Estimates for ideal, clean interfaces

Formula  Theory  Remark  Work of separation [J/m2]
TiO2 (110) (P42/mnm)/ZnSnP2 (101)  ML-predicted r2SCAN+rVV10  -  0.69
BaSb2O6 (11-20)/Ba3P2O8 (0001)  ML-predicted r2SCAN+rVV10  -  0.54
P4/nmm TaMoN(001) on Fm-3m VN(100)  ML-predicted r2SCAN+rVV10  -  1.45
NbP (001)/cubic CdSe (110)  ML-predicted r2SCAN+rVV10  this method failed a lab check: work of separation  2.09